# Approximate values from a learned model for known or invented materials

formula & space group & system & theory & remark & result \\
\hline
Na4Cl23 & Pm-3n & - & ML-r²SCAN, quasi-harmonic to first order & - & average linear CTE at 300 K (r2SCAN) 35 ppm/°C \\
AuTaSb4 & P-1 & - & ML-r²SCAN+rVV10 & - & plasma frequency 2.9 eV \\
ScMg on amorphous Al2O3 & - & - & ML-r²SCAN & a learned potential made the glass; this method failed a lab check & effective gate work function φm,eff 3.4 eV \\
KSc2InS4 & P2/m & temperature: 300 & ML-r²SCAN & - & isotropic average of the lattice thermal conductivity tensor at 300 K without isotopic disorder (phonon Boltzmann equation, r2SCAN meta-GGA) 1.7 W/(m K) \\
Zn4Hg3Sb16Pb8Br(100) surface & Pmm2 & - & ML-r²SCAN+rVV10 & - & E_surf 0.4 J/m² \\
two-layer TiCu2Te4 & - & - & ML-r²SCAN+rVV10 & this method failed a lab check & separation energy per unit area 0.37 J/m² \\
Mg3Sc2MnGa2S10 & Pm & - & ML-r²SCAN & without LO-TO splitting & top zone-centre optical mode 397 cm⁻¹ \\
palladium diselenide monolayer/palladium ditelluride & - & - & ML-r²SCAN+rVV10 & - & unrelaxed work of separation W_sep 0.3 J/m² \\
amorphous Au73Sc14Zr13 oxide & - & - & ML-r²SCAN+rVV10 & a learned potential made the glass & tensile modulus 68 GPa \\
fluorite-structured strontium fluoride (111)–thallium(0001) interface & - & - & ML-r²SCAN+rVV10 with HSE06 band edges & - & Schottky barrier to the conduction band 3.0 eV \\
K2PtSe2 & Immm & - & ML-r²SCAN+rVV10 & - & incompressibility 37 GPa \\
AlCu7As4O18 & I4/m & oxygen-site chlorine (ClO) & ML-r²SCAN with HSE06 band edges & further charges may be stable & (0/−1) level relative to the valence band maximum 1.9 eV \\
WSi2N4 monolayer/silver(110) & - & - & ML-r²SCAN+rVV10 & - & unrelaxed work of separation W_sep 0.4 J/m² \\
C9H12Cl2N4 & P-1 & - & ML-r²SCAN+rVV10 & - & CBM effective mass 6 m0 \\
Pm-3m YZn(110) on P21/c TaON(11-1) & - & - & ML-r²SCAN+rVV10 & this method failed a lab check & work of separation per unit area 2.3 J/m² \\
a-Si9As10S66Se15 & - & - & an ML model of a learned potential & - & density 2.4 g/cm^3 \\
BaSi2P6(02-27) surface & R32 & - & an ML model of the study of adsorption in HSE06 (starting from r²SCAN's structures) & - & ΔE_ads(CH3) at the HSE06 level 0.1 eV \\
largely disordered Ni3Zr on amorphous zirconia & - & - & ML-r²SCAN & a learned potential made the glass & unrelaxed work of separation 3.7 J/m² \\
K2SrCeTe2S2 & Pbcm & - & ML-r²SCAN & - & formation energy -1.8 eV/atom \\
La2MnCo2Ni2N & P42/mmc & - & ML-r²SCAN & - & formation energy -0.4 eV/atom \\
BaCa2(OH)F5 & P3m1 & - & ML-r²SCAN & - & predicted energy gap 5.9 eV \\
Rb2PbSi3O9 & P63/m & - & ML-HSE & - & formation energy -2.4 eV/atom \\
MgHfN2(01-13) surface & P3m1 & - & ML-r²SCAN & - & E_surf 1.8 J/m² \\
Hf2N2Po & P42/nmc & - & ML-r²SCAN & - & shear elastic modulus 43 GPa \\